At the ML-r²SCAN with HSE06 band edges level, F on S's site in Na2S (Fm-3m) (in the growth that favours it most) (remark: further charges may be stable) shows a charge-state +1 formation energy (EF at the VB maximum) of -1.58 eV.

According to ML-r²SCAN+rVV10 with HSE06 band edges, La replacing Sr (La_Sr) in Sr2AlGeP (P21/m) (at the defect's most favorable μ limit) (remark: further charges may be stable) has a charge-state +1 formation energy (EF at the VB maximum) of -0.15 eV.

According to ML-r²SCAN with HSE06 band edges, Ag replacing Zn (Ag_Zn) in Y2Zn2S5 (C2/c) (at the defect's most favorable μ limit) (remark: further charges may be stable) has a charge-state +1 formation energy (EF at the VB maximum) of 0.61 eV.

According to ML-r²SCAN with HSE06 band edges, an Al interstitial (Al_i) in Ca9Al13GaN20 (I4/mmm) (at the defect's most favorable μ limit) (remark: further charges may be stable) has a charge-state +1 formation energy (EF at the VB maximum) of 2.57 eV.

At the ML-r²SCAN with HSE06 band edges level, the Pr vacancy (V_Pr) in Pr3ScO6 (Ia-3) (at the defect's most favorable μ limit) (remark: further charges may be stable) shows a charge-state +1 formation energy (EF at the VB maximum) of 4.26 eV.

According to ML-r²SCAN+rVV10 with HSE06 band edges, B replacing Ge (B_Ge) in Ba3GeO (Pnma) (at the defect's most favorable μ limit) (remark: further charges may be stable) has a charge-state +1 formation energy (EF at the VB maximum) of 2.47 eV.

At the ML-r²SCAN with HSE06 band edges level, P replacing Ge (P_Ge) in barium digermanate (BaGe2O5) (Pnma) (at the defect's most favorable μ limit) (remark: further charges may be stable) shows a charge-state +1 formation energy (EF at the VB maximum) of -2.75 eV.

At the ML-r²SCAN with HSE06 band edges level, Sr on Ag's site in AgGaGeS4 (I-4) (in the growth that favours it most) (remark: further charges may be stable) shows a charge-state +1 formation energy (EF at the VB maximum) of -0.19 eV.

According to ML-r²SCAN+rVV10 with HSE06 band edges, Br on S's site in ZnS (P63mc) (in the growth that favours it most) (remark: further charges may be stable) has a charge-state +1 formation energy (EF at the VB maximum) of -1.35 eV.

According to ML-r²SCAN with HSE06 band edges, As on Si's site in CaAl2Si2O8 (P-1) (in the growth that favours it most) (remark: further charges may be stable) has a charge-state +1 formation energy (EF at the VB maximum) of -2.20 eV.

According to ML-r²SCAN with HSE06 band edges, an interstitial H atom (H_i) in selenium disulfide (SeS2) (Pnma) (at the defect's most favorable μ limit) (remark: further charges may be stable) has a charge-state +1 formation energy (EF at the VB maximum) of 0.19 eV.

At the ML-r²SCAN+rVV10 with HSE06 band edges level, the As vacancy (V_As) in Mg5Cd2Sn4As10 (I-4) (at the defect's most favorable μ limit) (remark: further charges may be stable) shows a charge-state +1 formation energy (EF at the VB maximum) of 1.27 eV.